Calculated results with some random noise added

{"compound": "anatase TiO2", "space_group": "I41/amd", "system": "Nb on Ti's site next to a vacancy of Ti", "method": "approximate DFT-HSE06", "E_b for Nb_Ti[+1] + Vac_Ti[-4] → (Nb_Ti-Vac_Ti)[-3] (energy released on pairing) [eV]": 0.5}
{"compound": "monoclinic ZrO2", "space_group": "P2_1/c", "system": "Ga_Zr–Ga_Zr complex", "method": "approximate DFT-HSE06", "E_b for Fermi level in the middle of the gap (energy released on pairing) [eV]": 0.08}
{"compound": "β-Ga2O3", "space_group": "C2/m", "system": "Al on Ga's site next to Si on Ga's site", "method": "approximate DFT-HSE06", "E_b for Al_Ga[0] + Si_Ga[+1] → (Al_Ga-Si_Ga)[+1] (energy released on pairing) [eV]": -0.1}
{"compound": "B1 MgO", "system": "Na_Mg–Al_Mg complex", "method": "approximate DFT-HSE06", "E_b for Al_Mg[+1] + Na_Mg[-1] → (Al_Mg-Na_Mg)[0] (energy released on pairing) [eV]": 0.93}
{"compound": "2H-AlN", "system": "Sc_Al–C_N complex", "method": "approximate DFT-HSE06", "E_b for C_N[+3] + Sc_Al[0] → (C_N-Sc_Al)[+3] (energy released on pairing) [eV]": 0.63}
{"compound": "sinoite (Si2N2O)", "system": "N_O–Al_Si complex", "method": "approximate DFT-HSE06", "E_b for Al_Si[0] + N_O[0] → (Al_Si-N_O)[0] (energy released on pairing) [eV]": 0.66}
{"compound": "sapphire (Al2O3)", "system": "Vac_O–Vac_Al complex", "method": "approximate DFT-HSE06", "remark": "v_Al can rearrange into a lower defect", "E_b for Vac_Al[-1] + Vac_O[+2] → (Vac_Al-Vac_O)[+1] (energy released on pairing) [eV]": 2.82}
{"compound": "baddeleyite-type HfO2", "system": "Y_Hf–Sn_Hf complex", "method": "approximate DFT-HSE06", "E_b for Sn_Hf[-2] + Y_Hf[-1] → (Sn_Hf-Y_Hf)[-3] (energy released on pairing) [eV]": -0.46}
{"compound": "rhombohedral LaAlO3", "space_group": "R-3c", "system": "N_O–Mg_Al complex", "method": "approximate DFT-HSE06", "remark": "Mg_Al–N_O(+1) has rearranged away from the named sites; the host may rearrange around Mg_Al–N_O(+1); the host may rearrange around N_O(+2)", "E_b for Mg_Al[-1] + N_O[+2] → (Mg_Al-N_O)[+1] (energy released on pairing) [eV]": 0.25}
{"compound": "zircon-type ZrSiO4", "system": "H_i–Vac_Zr complex", "method": "approximate DFT-HSE06", "remark": "the host may rearrange around v_Zr–H_i(+1); the host may rearrange around v_Zr(0)", "E_b for Vac_Zr[0] + H_i[+1] → (Vac_Zr-H_i)[+1] (energy released on pairing) [eV]": 1.94}
{"compound": "HfZrO4", "space_group": "Pc", "system": "La on Hf's site next to W on Hf's site, an ordered alloy", "method": "approximate DFT-HSE06", "remark": "some electrons of La_Hf–W_Hf(-4) may be the host's own; some electrons of W_Hf(-3) may be the host's own", "E_b for La_Hf[-1] + W_Hf[-3] → (La_Hf-W_Hf)[-4] (energy released on pairing) [eV]": 0.34}
{"compound": "2H-MoS2", "system": "Vac_S–Vac_Mo complex", "method": "approximate DFT-HSE06", "E_b for Fermi level at the valence band maximum (energy released on pairing) [eV]": 2.36}
{"compound": "zinc-blende GaAs", "system": "Ga_As–B_Ga complex", "method": "approximate DFT-HSE06", "remark": "B_Ga–Ga_As(-2) can rearrange into a lower defect; B_Ga–Ga_As can rearrange into a lower defect", "E_b for B_Ga[0] + Ga_As[-2] → (B_Ga-Ga_As)[-2] (energy released on pairing) [eV]": 0.57}
{"compound": "zinc-blende ZnTe", "system": "H_i–Vac_Te complex", "method": "approximate DFT-HSE06", "remark": "v_Te–H_i can rearrange into a lower defect; v_Te can rearrange into a lower defect", "E_b for Vac_Te[0] + H_i[+1] → (Vac_Te-H_i)[+1] (energy released on pairing) [eV]": 2.3}
{"compound": "beta-Si3N4", "system": "Ge_Si–C_N complex", "method": "approximate DFT-HSE06", "E_b for Fermi level at the valence band maximum (energy released on pairing) [eV]": 0.6}
{"compound": "zinc-blende Si0.5Ge0.5", "space_group": "F-43m", "system": "P_Ge–B_Ge complex, ordered alloy structure", "method": "approximate DFT-HSE06", "E_b for neutral pair from neutral constituents (energy released on pairing) [eV]": 1.14}
{"compound": "HfSiO4", "space_group": "I4_1/amd", "system": "Si_Hf–La_Hf complex", "method": "approximate DFT-HSE06", "E_b for La_Hf[-1] + Si_Hf[-2] → (La_Hf-Si_Hf)[-3] (energy released on pairing) [eV]": -0.38}
{"compound": "zinc-blende InP", "system": "H_i–Cd_In complex", "method": "approximate DFT-HSE06", "E_b for Fermi level in the middle of the gap (energy released on pairing) [eV]": 0.8}
{"compound": "wurtzite GaN", "system": "P_N–Li_Ga complex", "method": "approximate DFT-HSE06", "remark": "Li_Ga–P_N can rearrange into a lower defect", "E_b for neutral pair from neutral constituents (energy released on pairing) [eV]": 1.7}
{"compound": "CuAu-I ordered InGaAs2", "space_group": "P-4m2", "system": "Sn on In's site next to Zn on Ga's site, an ordered alloy", "method": "approximate DFT-HSE06", "E_b for neutral pair from neutral constituents (energy released on pairing) [eV]": 1.17}
{"compound": "alpha-quartz GeO2", "space_group": "P3121", "system": "Al on Ge's site next to interstitial H", "method": "approximate DFT-HSE06", "E_b for Al_Ge[-1] + H_i[+1] → (Al_Ge-H_i)[0] (energy released on pairing) [eV]": 1.55}
{"compound": "C", "space_group": "Fd-3m", "system": "Mg_C–Al_C complex", "method": "approximate DFT-HSE06", "E_b for neutral pair from neutral constituents (energy released on pairing) [eV]": 4.19}
{"compound": "4H-SiC", "space_group": "P63mc", "system": "P on C's site next to interstitial C", "method": "approximate DFT-HSE06", "E_b for P_C[+1] + C_i[-2] → (P_C-C_i)[-1] (energy released on pairing) [eV]": 0.9}
{"compound": "cubic Y2O3", "space_group": "Ia-3", "system": "Ge_Y–F_O complex", "method": "approximate DFT-HSE06", "E_b for neutral pair from neutral constituents (energy released on pairing) [eV]": 3.09}